Values estimated by a neural network for known or invented materials (not simulated directly)

the (001) Hg2SiSe4 surface in I-42m, No. 121 was studied in ML-r2SCAN+rVV10, where its VBM depth below vacuum equals 5.74 eV.